Surrogate-model predictions

Q: What does surrogate r²SCAN+rVV10 give for Pm-3n tungsten(100)/Pm-3n trimolybdenum silicide (100)?
A: The work of separation W_sep is 6.53 J/m².

Q: What does surrogate r²SCAN+rVV10 give for Fddd TiGe2(001) on Cmcm YGe(010)?
A: The work of separation W_sep is 2.33 J/m².